Estimated by a model fitted to DFT

surrogate HSE06 gives the 1NN complex of the Hf monovacancy with one Fe atom in an interstitial position in m-HfO2 (remark: shallow levels aren't counted) a thermodynamic charge transition level (-3/-4) from the valence band of 5.14 eV. ML-r2SCAN gives Mo migration by the interstitial mechanism in GeO2 (P42/mnm) (rutile, charge +2) a long-range migration barrier of 1.84 eV. estimated HSE06 gives the first-neighbour pair formed by Be occupying one Si site and the H_Si substitutional defect in 3C-SiC (remark: shallow levels aren't counted) a E_C − ε(-1/-2) of 1.16 eV. ML-HSE06 gives Mn in place of one Y atom next to Zr replacing an Y atom in C-type Y2O3 a stabilization energy of the pair in Mn_Y(+1) + Zr_Y(+1) → Mn_Y–Zr_Y(+2) of -0.04 eV. estimated HSE06 gives an extra Zn atom between lattice sites in the first coordination shell of a single C interstitial in wurtzite ZnO a binding energy of the complex formed via C_i(+1) + Zn_i(+2) → C_i–Zn_i(+3) of -0.65 eV. surrogate HSE06 predicts that the F_O substitutional defect adjacent to substitutional Te on the O site in hexagonal La2O3 (P-3m1) (remark: shallow levels aren't counted) has a +1/-1 thermodynamic level (from VBM) of 4.72 eV. ML-HSE06 predicts that C on O's site next to Ga on Sn's site in rutile SnO2 (P42/mnm) has a binding energy (positive if they attract) (C_O(+2) + Ga_Sn(-1) → C_O–Ga_Sn(+1)) of 1.75 eV. ML-predicted HSE06 gives substitutional Mg on the Ga sublattice next to interstitial Li in crystalline InGaZnO4, with Ga and Zn ordered in rows (remark: shallow levels aren't counted) a +1/0 thermodynamic level (from VBM) of 0.04 eV. ML-predicted HSE06 predicts that Ca on Zr's site next to interstitial Fe in monoclinic ZrO2 (remark: shallow levels aren't counted) has a ε(+1/0) − E_V of 2.17 eV. surrogate HSE06 gives a single Sn atom replacing Zr directly beside one B atom in place of a host Zr atom in zircon-type ZrSiO4 (remark: shallow levels aren't counted) a E_C − ε(0/-1) of 5.45 eV. ML-estimated HSE06 predicts that the nearest-neighbour configuration of O substituting for N and an interstitial Cu atom in wurtzite GaN (P63mc) has a complex binding energy with E_F at the valence band's top of -1.12 eV. surrogate HSE06 predicts that N substituting for O and an extra O atom between lattice sites on neighbouring sites in beta-Ga2O3 (C2/m) (remark: shallow levels aren't counted) has a transition level above valence band (+2/+1) of 1.83 eV. estimated HSE06 gives silicon in place of one arsenic atom next to a copper interstitial in zinc-blende GaAs (F-43m) a defect-pair binding energy for Si_As(-1) + Cu_i(+1) → Si_As–Cu_i(0) of 0.55 eV. surrogate HSE06 predicts that Si on B's site next to interstitial Cl in cubic BN (remark: shallow levels aren't counted) has a transition level below conduction band (+1/0) of 2.59 eV. estimated r2SCAN gives interstitially diffusing Pd, q = +2 in Y3Al5O12 (garnet) a long-range migration barrier of 0.94 eV. surrogate HSE06 gives the Li_In-P_In complex in zinc-blende InP a E_B (neutral) of 2.83 eV.